Estimates, from a fitted model

# ML-estimated band gap [eV]; ML-estimated heat of formation [eV/at.]; ML-estimated melting point [kelvin]
Br6Cs2Ga2 3.51, -1.52, 640
CsCa0.5Sr1.5Nb3O10 3.41, -3.04, 1700
Bi1.9Sb0.1Te3 0.17, -0.16, 860
Ti0.96Nb0.04O2 3.24, -3.26, 2100
tetragonal Cu2.05Mn0.98Sn0.8415Ge0.1485Se4 (space group I-42m) 1.25, -0.45, 1000
SrTa0.8Nb0.2NO2 2.14, -2.60, 2000
ZnIn2WO7 3.49, -1.98, 1600
Rb3Ga3GeSe8 2.24, -0.99, 1000